Estimates for ideal, clean interfaces

## V-terminated V₃Si (111) (A15 type) with a Na (110) overlayer
surrogate r2SCAN+rVV10 results
remark: this method has passed no lab check, and failed one on pairs that react
work of interfacial separation per unit area: 1.3 J/m2

## WO₂ (111) (tugarinovite type) with a Pt (111) overlayer
surrogate r2SCAN+rVV10 results
remark: this method has passed no lab check, and failed one on pairs that react
work of interfacial separation per unit area: 2.26 J/m2

## Sn (101) (I4₁/amd) covered by LaB₆ (111) (Pm3̄m)
surrogate r2SCAN+rVV10 results
interface separation energy: 0.99 J/m2

## SrMg₂N₂ (101̄1) (P3̄m1) covered by NdGa₂ (0001) (P6/mmm)
surrogate r2SCAN+rVV10 results
remark: this method failed a lab check: work of separation
interface separation energy: 1.37 J/m2

## NiBr₂ (0001) (R3̄m) covered by BN (110) (F4̄3m)
surrogate r2SCAN+rVV10 results
interface separation energy: 0.28 J/m2

## Ag₃PSe₄ (010) (Pmn2₁) covered by TlSbTe₂ (011̄2) (R3̄m)
surrogate r2SCAN+rVV10 results
interface separation energy: 0.4 J/m2

## CuGaTe₂ (110) (I4̄2d) covered by Ta₂N (112̄1̄) (P3̄1m)
surrogate r2SCAN+rVV10 results
remark: this method failed a lab check: work of separation
interface separation energy: 1.99 J/m2

## Si-terminated Ti₃SiC₂ (0001) (312 MAX type) with a Ru (0001) overlayer
surrogate r2SCAN+rVV10 results
remark: this method has passed no lab check, and failed one on pairs that react
work of interfacial separation per unit area: 5.06 J/m2

## ZnGeAs₂ (110) (I4̄2d) covered by HfTe₂ (0001) (P3̄m1)
surrogate r2SCAN+rVV10 results
remark: this method failed a lab check: work of separation
interface separation energy: 0.22 J/m2

## PtP₂ (110) (Pa3̄) covered by Re (101̄0) (P6₃/mmc)
surrogate r2SCAN+rVV10 results
remark: this method failed a lab check: work of separation
interface separation energy: 3.39 J/m2

## FeF₂ (101) (P4₂/mnm) covered by NbAu₂ (101̄0) (P6/mmm)
surrogate r2SCAN+rVV10 results
remark: this method failed a lab check: work of separation
interface separation energy: 2.37 J/m2

## Pd₁₃Te₃ (111) (Fd3̄m) covered by Ti₂AlN (0001) (P6₃/mmc)
surrogate r2SCAN+rVV10 results
interface separation energy: 4.38 J/m2

## Ru(0001) on Al-ended Ti3AlC2(0001) (312 MAX structure)
surrogate r2SCAN+rVV10 results
remark: this method has passed no lab check, and failed one on pairs that react
work of interfacial separation per unit area: 4.5 J/m2

## CsCl (110) (Pm3̄m) covered by PdGa (110) (P2₁3)
surrogate r2SCAN+rVV10 results
remark: this method failed a lab check: work of separation
interface separation energy: 0.44 J/m2

## FeAs₂ (010) (Pnnm) covered by Re (0001) (P6₃/mmc)
surrogate r2SCAN+rVV10 results
remark: this method failed a lab check: work of separation
interface separation energy: 2.63 J/m2

## CaAl₄O₇ (100) (C2/c) covered by FePt (100) (P4/mmm)
surrogate r2SCAN+rVV10 results
remark: this method failed a lab check: work of separation
interface separation energy: 1.16 J/m2

## Fm-3m YSe(100) on Fm-3m GdSb(100)
surrogate r2SCAN+rVV10 results
interface separation energy: 1.24 J/m2

## AlF₃ (0001) (R3̄c) covered by RuB₂ (001) (Pmmn)
surrogate r2SCAN+rVV10 results
remark: this method failed a lab check: work of separation
interface separation energy: 1.04 J/m2

## Pm-3m CsCl(110) on Fm-3m PbS(100)
surrogate r2SCAN+rVV10 results
interface separation energy: 0.29 J/m2

## Sr₄P₂O (101) (I4/mmm) covered by SiC (110) (F4̄3m)
surrogate r2SCAN+rVV10 results
interface separation energy: 1.21 J/m2

## P63/mmc PtSb(10-10) on P-3m1 Sc2C(0001)
surrogate r2SCAN+rVV10 results
interface separation energy: 2.73 J/m2

## MoSi₂ (101) (molybdenum disilicide type) with a Rh (111) overlayer
surrogate r2SCAN+rVV10 results
remark: this method has passed no lab check, and failed one on pairs that react
work of interfacial separation per unit area: 4.68 J/m2

## FePt (001) (P4/mmm) covered by YGa₂ (112̄0) (P6/mmm)
surrogate r2SCAN+rVV10 results
interface separation energy: 3.66 J/m2

## Pm-3m ZrIr3(111) on Fm-3m Yb(111)
surrogate r2SCAN+rVV10 results
interface separation energy: 3.2 J/m2

## Pm-3m NiAl(110) on Pnma SrZrO3(001)
surrogate r2SCAN+rVV10 results
remark: this method failed a lab check: work of separation
interface separation energy: 1.5 J/m2

## WSi-terminated W₅Si₃ (110) (W5Si3 type) with a Bi (0001) overlayer
surrogate r2SCAN+rVV10 results
remark: this method has passed no lab check, and failed one on pairs that react
work of interfacial separation per unit area: 2.1 J/m2

## I41md NbAs(001) on Im-3m Mo(100)
surrogate r2SCAN+rVV10 results
interface separation energy: 4.51 J/m2

## CaF₂ (111) (Fm3̄m) covered by K₂S (111) (Fm3̄m)
surrogate r2SCAN+rVV10 results
interface separation energy: 0.21 J/m2

## Ba₂HfS₄ (001) (I4/mmm) covered by AlF₃ (011̄2) (R3̄c)
surrogate r2SCAN+rVV10 results
interface separation energy: 0.7 J/m2

## Fm-3m PrH2(110) on Pm-3m ThRh3(111)
surrogate r2SCAN+rVV10 results
interface separation energy: 2.45 J/m2

## TaON (100) (P2₁/c) covered by HfSi (210) (Pnma)
surrogate r2SCAN+rVV10 results
remark: this method failed a lab check: work of separation
interface separation energy: 1.89 J/m2

## TaRu (101) (P4/mmm) covered by In (110) (I4/mmm)
surrogate r2SCAN+rVV10 results
interface separation energy: 2.45 J/m2